# Learned estimates of DFT results for possibly hypothetical materials (not first-principles results)

Q: What does ML-DFT (r2SCAN) give for IrPd$_{6}$Ge in P4/mmm, tetragonal?
A: The shear modulus G is 51 GPa.

Q: What does ML-r2SCAN+rVV10 give for amorphous H42Co16N23P19 at 2.007 g/cm³ (remark: a learned potential made the glass)?
A: The E is 81 GPa.

Q: What does ML-r2SCAN+rVV10 with HSE06 band edges give for Ru(0001) on ZnGa$_{2}$O$_{4}$(001)?
A: The n-type Schottky barrier is 1.16 eV.

Task: estimate the ML-r2SCAN+rVV10 result for C$_{9}$H$_{12}$Cl$_{2}$CuN$_{4}$ in I4$_{1}$22, tetragonal.
Answer: m$_{e}$* 21.5 m0

Task: estimate the ML-r2SCAN+rVV10 result for the hexagonal CdBr$_{2}$(0001) [4H polytype]/rhombohedral InSe(0001) interface (remark: this method failed a lab check).
Answer: interface separation energy 0.19 J m⁻²

Task: estimate the ML-DFT (r2SCAN) result for Ca3Nb on amorphous HfO2 (remark: a learned potential made the glass; this method failed a lab check).
Answer: effective work function 3.24 eV

Q: What does ML-DFT (r2SCAN) give for the (010) surface of CaAc2ZrO6 in P21/c?
A: The surface energy is 1.13 J m⁻².

Q: What does ML-r2SCAN+rVV10 give for Zn(0001) on NbO(110) (remark: this method failed a lab check)?
A: The work of interfacial separation per unit area is 2.33 J m⁻².

Task: estimate the ML-r2SCAN+rVV10 with HSE06 band edges result for Sn(100) on Si3N4(0001) (β-silicon nitride structure).
Answer: n-type Schottky barrier 3.84 eV

Task: estimate the ML-DFT (r2SCAN) result for ordered Sr$_{3.5}$Ca$_{0.5}$Hf$_{2}$CrO$_{11}$ in R$\bar{3}$, rhombohedral.
Answer: electronic contribution to the dielectric constant 6.04

Q: What does ML-r2SCAN+rVV10 with HSE06 band edges give for the monoclinic MoO$_{2}$(100)/rhombohedral AgScO$_{2}$(01$\bar{1}$2) interface (remark: this method failed a lab check)?
A: The n-type Schottky barrier is 1.34 eV.

Q: What does ML-r2SCAN with HSE06 band edges give for Te on S's site in Cu2Al2Te3S in C2 (in the growth that favours it most) (remark: further charges may be stable)?
A: The defect formation energy with E$_{F}$ halfway between the VBM and CBM is -0.06 eV.